AlBaInTe₄ in P4/nbm, #125, missing Te atom by ML-HSE (remark: further charges may be stable) -> (0/1+) thermodynamic transition level above the valence band edge 0.79 eV
IrPTi in F-43m, #216, N dopant on an Ir site by ML-HSE (remark: further charges may be stable) -> (0/1+) thermodynamic transition level above the valence band edge 0.50 eV
BeLiN in P2₁/c, #14, Zr dopant on a Li site by ML-r²SCAN with HSE06 band edges (remark: further charges may be stable) -> (0/1+) thermodynamic transition level above the valence band edge 3.23 eV
CaGa₂S₄ in R-3m, #166, S antisite on the Ga site by ML-HSE (remark: further charges may be stable) -> (0/1+) thermodynamic transition level above the valence band edge 0.49 eV
SiC in R3m, P on Si's site by ML-r²SCAN with HSE06 band edges (remark: further charges may be stable) -> (0/1+) thermodynamic transition level above the valence band edge 2.77 eV
BaGaSiH in P3m1, K on Ba's site by ML-r²SCAN with HSE06 band edges (remark: further charges may be stable) -> (0/1+) thermodynamic transition level above the valence band edge 0.01 eV
O₃₂Si₈SnZn₁₅ in P1, #1, missing O atom by ML-r²SCAN with HSE06 band edges (remark: further charges may be stable) -> (0/1+) thermodynamic transition level above the valence band edge 1.11 eV
harmunite (CaFe₂O₄), Fe self-interstitial by ML-r²SCAN with HSE06 band edges (remark: further charges may be stable) -> (0/1+) thermodynamic transition level above the valence band edge 2.86 eV